Estimated by a model fitted to DFT

## zinc-blende InP, complex of Mg substituting for In and Mo in place of one In atom
estimated HSE06 results
binding energy for Mg_In(-1) + Mo_In(+2) → Mg_In–Mo_In(+1): 0.54 eV

## wurtzite AlN, Zn on Al's site next to interstitial N
surrogate HSE06 results
binding energy of the pair in charge state -1: 0.32 eV

## cubic BN, Ga_B-Ge_B complex
ML-HSE06 results
binding energy of the complex formed via Ga_B(0) + Ge_B(+1) → Ga_B–Ge_B(+1): -0.2 eV

## zinc-blende BAs, Re at a site normally held by B and Ga occupying one B site on neighbouring sites
ML-estimated HSE06 results
binding energy in the neutral charge state: 0.09 eV

## 4H-SiC, interstitial O adjacent to Sb substituting for Si
surrogate HSE06 results
equilibrium binding energy at the valence band's top: -0.44 eV

## bixbyite In2O3, S on the O sublattice directly beside an interstitial Fe atom
surrogate HSE06 results
energy gain upon S_O(0) + Fe_i(+2) → S_O–Fe_i(+2): 0.22 eV

## hafnon, HfSiO4, Ag_Hf substitutional defect directly beside the Sn_Hf substitutional defect
surrogate HSE06 results
Fermi-level-dependent binding energy at the conduction band's bottom: -1.47 eV

## 2H-WSe2, Zn on W's site next to a vacancy of W
ML-estimated HSE06 results
fixed-charge binding energy (q = -3): 0.49 eV

## C (space group Fd-3m), 1NN complex of Cl at a site normally held by C with the Be-on-C substitution
ML-HSE06 results
binding energy for all-neutral constituents: 8.24 eV

## bulk 2H-MoS2, Zn at a site normally held by Mo and the Se-on-S substitution on neighbouring sites
surrogate HSE06 results
binding energy evaluated at the conduction band's bottom: 0.02 eV

## α-quartz SiO2, V_O-Li_i pair
estimated HSE06 results
stabilization energy of the pair in v_O(+2) + Li_i(+1) → v_O–Li_i(+3): -1.63 eV

## diamond cubic Si, Pd substituting for Si paired with an extra, interstitial Co atom
estimated HSE06 results
charge-neutral pair binding energy: 1.2 eV

## zinc-blende ZnS, 1NN complex of one Fe atom in an interstitial position with B on the Zn sublattice
ML-HSE06 results
neutral complex dissociation energy: 0.87 eV

## monoclinic HfO2, Ni occupying one Hf site with a single In atom replacing Hf as its nearest neighbour
ML-predicted HSE06 results
binding energy (positive if they attract) (In_Hf(-1) + Ni_Hf(-1) → In_Hf–Ni_Hf(-2)): -0.02 eV

## m-ZrO2, C on the Zr sublattice with P on the Zr sublattice as its nearest neighbour
ML-HSE06 results
pair binding energy at total charge +4: 0.92 eV

## tetragonal SrTiO3 (space group I4/mcm), nearest-neighbour pair of Mg occupying one Ti site and Ga on the Sr sublattice
ML-estimated HSE06 results
binding energy of the neutral pair: 2.47 eV

## alpha-Al2O3 (space group R-3c), substitutional In on the Al site with La on the Al sublattice as its nearest neighbour
surrogate HSE06 results
neutral binding energy: 0.12 eV

## monoclinic Ga2O3, Mg_Ga-Te_O complex
ML-predicted HSE06 results
binding energy associated with Mg_Ga(-1) + Te_O(+4) → Mg_Ga–Te_O(+3): 2.2 eV

## rutile GeO2, complex of substitutional yttrium on the germanium sublattice and a beryllium atom at an interstitial site
ML-HSE06 results
binding energy associated with Y_Ge(-1) + Be_i(+2) → Y_Ge–Be_i(+1): 1.15 eV

## zinc-blende SiGe (space group F-43m), K_i-O_i complex, an ordered alloy
estimated HSE06 results
binding energy (positive if they attract) (K_i(+1) + O_i(0) → K_i–O_i(+1)): 0.35 eV

## Hf0.5Zr0.5O2 in hafnia's polar orthorhombic form, with Hf and Zr in alternate (001) planes, nearest-neighbour configuration of an extra Cr atom between lattice sites and a vacant Zr site
surrogate HSE06 results
pair binding energy at total charge -4: 1.35 eV

## zircon, ZrSiO4, Mg_Zr substitutional defect and the In-on-Zr substitution on neighbouring sites
estimated HSE06 results
defect-pair binding energy for In_Zr(0) + Mg_Zr(0) → In_Zr–Mg_Zr(0): 0.63 eV

## zinc-blende GaSb (space group F-43m), Na_Ga-V_Ga pair
ML-estimated HSE06 results
energy released by the reaction Na_Ga(-1) + v_Ga(-1) → Na_Ga–v_Ga(-2): 0.59 eV

## wurtzite GaN, extra Ni atom between lattice sites and a single Be interstitial side by side
ML-HSE06 results
neutral complex dissociation energy: 0.67 eV

## diamond-cubic Ge (space group Fd-3m), N on Ge's site next to Zn on Ge's site
estimated HSE06 results
complex binding energy, N_Ge(+1) + Zn_Ge(-2) → N_Ge–Zn_Ge(-1): 1.41 eV

## orthorhombic Si2N2O, nearest-neighbour pair of an extra O atom between lattice sites and the O_N substitutional defect
ML-estimated HSE06 results
defect-pair binding energy for O_N(+1) + O_i(0) → O_N–O_i(+1): 0.72 eV

## rhombohedral LaAlO3, Y on Al's site next to a vacancy of La
estimated HSE06 results
binding energy in the neutral charge state: 1.05 eV

## zinc-blende GaAs, substitutional Na on the Ga site as a nearest neighbour of substitutional Si on the As site
estimated HSE06 results
binding energy of the 0 complex: 0.64 eV

## beta-Si3N4 (space group P63/m), Li on Si's site next to interstitial Na
ML-estimated HSE06 results
neutral complex dissociation energy: 5.85 eV

## zinc-blende GaP (space group F-43m), Ag_Ga-Li_Ga pair
estimated HSE06 results
binding energy of the pair in charge state -2: 0.2 eV

## fluorite CeO2, substitutional Cu on the Ce sublattice beside a C atom occupying an O site
ML-estimated HSE06 results
complex binding energy for total charge -1: 2.83 eV

## rutile SnO2 (space group P42/mnm), Al on Sn's site next to Se on O's site
ML-estimated HSE06 results
binding energy (positive if they attract) (between neutral defects): 1.27 eV